Surrogate-model predictions

| crystal | space group | case | functional | pair binding energy (> 0 is attractive) for E_F at midgap [eV] |
|---|---|---|---|---|
| bixbyite In2O3 | Ia-3 | Fe on In's site next to Si on In's site | estimated HSE06 | 0.17 |